Throughout this document, values are a machine-learned model's estimates of what the named functional would produce, not calculations or measurements. Some random noise has been added.

The estimated r2SCAN+rVV10 relaxed adhesion energy (work per area to split the interface, minimized over which surface keeps the impurity) for a film of Pt3Sn(111) on InTaO4(010) (wolframite structure) with N at 10.0 atoms per nm² at the interface (remark: this method failed a lab check: a work of adhesion's change between two substrates) is about 0.4 J/m2.
Note on a film of Au(111) on LaGaO3(010) (orthorhombic perovskite structure) with a sheet density of 3.3e14 N atoms per cm² at the interface (remark: not checked against measurements): relaxed adhesion energy (work per area to split the interface, minimized over which surface keeps the impurity) with estimated r2SCAN is 1.08 J/m2.
The estimated r2SCAN value of the work of adhesion (energy per area to part the interface into relaxed surfaces, leaving the impurity where the energy is lower) for an interface holding an amount of S equivalent to 0.25 ML between Ni(001) and rock salt-type TaN(001) (remark: not checked against measurements) is about 1.5 J/m².
The short answer is that the estimated r2SCAN+rVV10 relaxed work of adhesion for Au(111) on C40-type VSi2(0001) with S at 5.6 atoms per nm² trapped beneath the film (remark: this method has passed no lab check, and failed one on pairs that react) is 0.9 J/m2.
Note on the Ni(111)/zircon-type HfSiO4(100) interface after the addition of 5.1e14 atoms/cm² of Al (remark: not checked against measurements): work of separation with estimated r2SCAN is 1.06 J/m².
For the Mo(110)/polar orthorhombic hafnia-type HfO2(100) boundary decorated with 11.9 atoms of F per square nanometre (remark: not checked against measurements), the relaxed work of separation (cost per unit area of detaching the film, with the impurity on the more favourable face) at the estimated r2SCAN level of theory is 0.9 J/m2.
The estimated r2SCAN+rVV10 relaxed work of adhesion for the W(110)/Fe2P-type Pd2Si(0001) stack with 1.1e15 atoms/cm² of S between the layers (remark: this method has passed no lab check, and failed one on pairs that react) is about 0.9 J/m².
According to estimated r2SCAN, the relaxed adhesion energy (work per area to split the interface, minimized over which surface keeps the impurity) for Cu(001) on litharge-type SnO(001) with S at a dose of 7.0e14 cm^-2 between them (remark: not checked against measurements) equals 0.0 J/m2.
This section concerns the Ni(111)/rock salt-type VN(110) interface with C impurities at 8.4e14 cm⁻² (remark: not checked against measurements), whose work of separation after relaxation in estimated r2SCAN is about 3.33 J/m².
The work of separation after relaxation for Au(111) on A-type sesquioxide-type La2O3(0001) with H at a dose of 1.3e15 cm^-2 between them (remark: this method failed a lab check: a work of adhesion's change between two substrates), according to estimated r2SCAN+rVV10, is 0.6 J/m².
Going by estimated r2SCAN+rVV10, the work of separation (relaxed separated slabs minus the joined interface, per unit area, with the impurity on its preferred side) for Rh(111) in contact with rock salt-type LiF(001) across an interface containing 6.9 atoms of S per square nanometre (remark: this method failed a lab check: a work of adhesion's change between two substrates) should be 0.4 J/m2.
Checked the estimated r2SCAN relaxed separation work (lower of the values for leaving the impurity on the film or on the substrate) for the AgMg(110)/Mg-ended MgB2(0001) (aluminium diboride structure) junction incorporating 13.4 atoms/nm² of H (remark: not checked against measurements) and got 0.88 J/m².
If you need the work of separation (relaxed, with the impurity staying on whichever surface gives the lower energy) for the Ir(111)/LaPO4(001) (monazite structure) stack with 4.4 S atoms per square nanometre between the layers (remark: not checked against measurements), estimated r2SCAN gives 0.1 J/m2.
Estimated r2SCAN predicts the relaxed adhesion energy (work per area to split the interface, minimized over which surface keeps the impurity) for the Ir(111)/Sr2TiO4(001) (K2NiF4 structure) boundary decorated with 0.46 ML of O (remark: not checked against measurements) to be 0.6 J/m².
For Ga(010) bonded to Y2O3(110) (bixbyite structure) with H at 1.38 monolayer coverage in between (remark: not checked against measurements), the estimated r2SCAN relaxed film-substrate work of separation is 0.75 J/m2.
Result for Ga(010) deposited over 2.6 atoms/nm² of Cl on rutile-type TiO2(110) (remark: this method failed a lab check: a work of adhesion's change between two substrates), estimated r2SCAN+rVV10 level, impurity-modified work of separation: about 0.8 J/m2.
Question: For an overlayer of Ti(0001) on Ga-ended Ti2GaC(0001) (211 MAX structure) with 0.86 ML of S at the buried interface (remark: not checked against measurements), what is the relaxed interfacial work of separation in estimated r2SCAN? Answer: 0.7 J/m2.
The estimated r2SCAN data give the relaxed film-substrate work of separation for an interface holding Cl at 1/3 monolayer coverage between Cr(110) and Ta2O5(111) (B-type pentoxide structure) (remark: not checked against measurements) as 0.0 J/m².
